All values below are estimates from a machine-learned model of what the named method would give, not calculations or measurements. Some random noise has been added.

For a vacancy–Cu defect pair (V$_{\mathrm{O}}$–Cu$_{\mathrm{Al}}$) in rhombohedral LAO (R-3c, no. 167), ML-estimated DFT-HSE06 gives the binding energy (positive means attraction) for neutral defects as 5.80 eV.
In this work, the Eb (neutral pair from neutral constituents, energy released on pairing) for a defect pair of a vacancy on the W sublattice and the Co interstitial in 2H-WSe₂ at the ML-estimated DFT-HSE06 level is about 3.2 eV.
The value we adopt for the ML-estimated DFT-HSE06 binding energy of the first-neighbour pair formed by substitutional Cl on the Se site and the Cr_W substitutional defect in 1L tungsten diselenide (remark: all defects neutral) is 1.9 eV.
For Si incorporated on the N sublattice complexed with Ge incorporated on the Ga sublattice in GaN, the binding energy (neutral pair from neutral constituents, positive = bound) at the ML-estimated DFT-HSE06 level of theory is 3.03 eV.
In the case of the (H_O–V_Hf) defect complex in hafnium orthosilicate (I4₁/amd), the binding energy for neutral defects (> 0 is attractive) from ML-estimated DFT-HSE06 is about 4.54 eV.
Q: What is the ML-estimated DFT-HSE06 binding energy (positive if they attract) (between neutral defects) for a vacancy–Sr defect pair (V_Te–Sr_Zn) in zinc telluride (ZnTe)? A: 1.01 eV.
System: a defect pair in 1L molybdenum disulfide with substitutional Be on the Mo site next to substitutional Ba on the Mo site (remark: all defects neutral); functional: ML-estimated DFT-HSE06; defect-pair binding energy: 1.5 eV.
